Estimates for ideal, clean interfaces

| formula | method | remark | work of separation [J/m²] |
|---|---|---|---|
| fcc Ag(100) on a tetragonal Ni2B(110) substrate | ML-r2SCAN+rVV10 | - | 2.76 |
| Pm-3m ScPd3(110) on Fm-3m Li2Te(111) | ML-r2SCAN+rVV10 | this method failed a lab check: work of separation | 1.49 |
| bcc Li(110) on a cubic FeSi(110) substrate | ML-r2SCAN+rVV10 | this method failed a lab check: work of separation | 2.39 |
| cubic LaTe(100) on a cubic CaS(100) substrate | ML-r2SCAN+rVV10 | this method failed a lab check: work of separation | 0.45 |
| cubic LaPd3(100) on a cubic TiRu(100) substrate | ML-r2SCAN+rVV10 | - | 5.21 |
| D03 LaMg3(110) on an antiperovskite Na3OCl(100) substrate | ML-r2SCAN+rVV10 | this method failed a lab check: work of separation | 1.34 |
| rhombohedral Ni3S2(21-31) on a cubic FeNi3(110) substrate | ML-r2SCAN+rVV10 | - | 2.69 |
| chalcopyrite CaGeN2(100) on a CdSb-type ZnAs(001) substrate | ML-r2SCAN+rVV10 | - | 1.62 |